# Learned estimates of DFT results

1. Sr₂ZnMnO₂S₂ in P3m1, #156: ML-r²SCAN + spin-orbit coupling conduction-electron spin splitting 0.0 meV
2. Sr₅P₂O₂ in Ima2, #46: ML-r²SCAN + spin-orbit coupling conduction-electron spin splitting 0.0 meV
3. Fr2YCuAu6 in C2/m: ML-r²SCAN + spin-orbit coupling conduction-electron spin splitting 0.0 meV
4. Mg₁₂Bi₄PAs₃ in C2/c, #15: ML-r²SCAN + spin-orbit coupling conduction-electron spin splitting 0.0 meV
5. Cs₂Na₃IO₆ in P6/mmm, #191: ML-r²SCAN + spin-orbit coupling conduction-electron spin splitting 0.0 meV
6. La₂Si₂AgP₂O₅ in P1̄, #2: ML-r²SCAN + spin-orbit coupling conduction-electron spin splitting 0.0 meV
7. RaZn3O4 in Amm2: ML-r²SCAN + spin-orbit coupling conduction-electron spin splitting 0.0 meV
8. SrSeO₃ in P2₁/m, #11: ML-r²SCAN + spin-orbit coupling conduction-electron spin splitting 0.0 meV